* a-B$_{0.62}$Si$_{0.38}$O$_{1.519}$N$_{0.114}$: ML-r²SCAN (remark: a learned potential made the glass) low-frequency dielectric constant 3.69
* monolayer arsenene on Zn(10-10): ML-r2SCAN+rVV10 unrelaxed work of adhesion 0.41 J/m²
* LaCeTa$_{10}$NiPt$_{3}$ (Amm2): ML-r²SCAN predicted band-gap energy 0.00 eV
* BaSi$_{7}$N$_{10}$ (P3), $\mathrm{Cu_{Si}}$ defect: ML-r2SCAN with HSE06 band edges (remark: further charges may be stable) trap level E$_{t}$ − E$_{v}$ (0/-) 1.53 eV
* BaNd$_{2}$CdS$_{5}$ (I4/mcm): ML-r²SCAN ε$_{inf}$ 6.55
* a-Hf$_{29}$Si$_{8}$Te$_{59}$Se$_{4}$: ML-r²SCAN (remark: a learned potential made the glass) low-frequency dielectric constant 17.8
* NaSc2AgGaH (P4/nmm, #129): ML-r²SCAN incompressibility 47.8 GPa
* chromic sulfide(0001) surface (P-3): ML-r2SCAN+rVV10 specific surface energy 1.00 J/m²
* Ba$_{3}$Os$_{8}$B$_{6}$ (Fmmm): ML-r²SCAN formation energy per atom -0.09 eV/atom
* ZnS(100) [F-43m]/Si(100) [Fd-3m], fit 2: ML-r2SCAN+rVV10 (remark: this method failed a lab check) work of separation 1.79 J/m²
* caesium tetrachlorocuprate (C2/m): ML-r²SCAN m$_{e}$* 19.3 mₑ
* Ta$_{2}$Cl$_{3}$ (2L): ML-r2SCAN+rVV10 (remark: this method failed a lab check) work of separation 0.257 J/m²
* La$_{3}$Y$_{3}$Si$_{3}$TeS$_{2}$ (P4mm), paired Si-on-Y and Y-on-Si antisites, charge: 0: ML-r²SCAN formation energy of a close antisite pair 5.21 eV
* amorphous Si85Ta15 oxynitride with 34% N: ML-r²SCAN (remark: a learned potential made the glass) formation energy per atom -2.16 eV/atom
* a-SiO2-La2O3 (molar ratio 98:2): ML-r2SCAN+rVV10 (remark: a learned potential made the glass) formation energy per atom -3.01 eV/atom
* junction between In$_{x}$Ga$_{1-x}$P (x = 0.5) and Zn$_{0.75}$Mg$_{0.25}$S$_{0.75}$Te$_{0.25}$, (001) orientation, at the in-plane lattice constant of Si$_{0.125}$Ge$_{0.875}$: ML-HSE06 + spin-orbit coupling (remark: this method failed a lab check) band offset CBM(Zn$_{0.75}$Mg$_{0.25}$S$_{0.75}$Te$_{0.25}$) − CBM(In$_{0.5}$Ga$_{0.5}$P) 0.11 eV
* interface between largely disordered Be$_{3}$Al and HfSiO$_{4}$, with 2 O/nm² at the interface: ML-r²SCAN (remark: a learned potential made the glass; this method failed a lab check) gate electrode EWF 3.91 eV
* a-(ZnO)$_{0.835}$(SnO$_{2}$)$_{0.134}$(Al$_{2}$O$_{3}$)$_{0.031}$: ML-r2SCAN+rVV10 (remark: a learned potential made the glass) tensile modulus 101 GPa
* NaCa$_{2}$LuZrF$_{12}$ (P4/nmm): ML-r²SCAN hole effective mass m$_{p}$* 9.3 mₑ
* BiSbSeS$_{2}$ (Pnma): ML-r²SCAN r2SCAN electronic dielectric constant 12.5
* Pd$_{9}$Al$_{2}$P (P4/mmm): ML-r²SCAN plasma energy 3.50 eV
* Tm2CdS4 (Pnma): ML-r²SCAN (remark: without LO-TO splitting) highest-frequency Γ mode without LO–TO splitting 357 1/cm
* Ba$_{2}$Sr$_{2}$BeO$_{5}$ (P2$_{1}$/m): ML-r²SCAN hole effective mass m$_{p}$* 2.30 mₑ
* junction between Al$_{0.3125}$Ga$_{0.6875}$As$_{0.9375}$P$_{0.0625}$ and AlAs, (001) orientation, at the in-plane lattice constant of Si: ML-HSE06 + spin-orbit coupling (remark: this method failed a lab check) band offset CBM(AlAs) − CBM(Al$_{0.3125}$Ga$_{0.6875}$As$_{0.9375}$P$_{0.0625}$) -0.29 eV